Approximate values from a learned model for possibly hypothetical materials.

Formula, Symmetry, Theory, Remark, Estimated VBM–CBM gap [eV]
V2O5, C2/c, ML-GW (G0W0@r2SCAN), -, 2.33
Mg2Cr3VS8, R-3m, ML-HSE06, -, 1.77
Sr2MgHf3O9, R-3, ML-HSE06, -, 6.16
CsLaBeS3, "Cmcm, orthorhombic", ML-DD-r2SCANH with spin-orbit coupling, -, 4.40
ordered Mg2Si2.5Ge2.5As8, "P21/m, monoclinic", ML-HSE06, -, 1.03
CuAl2O4 spinel, -, ML-HSE06, -, 2.40
Ba8Na3Te6Cl3O32, P-3, ML-HSE06, -, 4.24
CaPbPo2(AlO3)4, "P-1, triclinic", ML-HSE06, -, 3.79
Ca4P2Te, "Fd-3m, cubic", ML-DD-r2SCANH with spin-orbit coupling, -, 2.93
Sr3InCrO6, "Pnma, orthorhombic", ML-HSE06, -, 3.62
ordered Cs0.5Rb0.5InI4, "R-3, rhombohedral", ML-G0W0 with spin-orbit coupling, -, 4.40
CsDyHgTe3, "Cmcm, orthorhombic", ML-HSE06, 4f levels left out, 1.68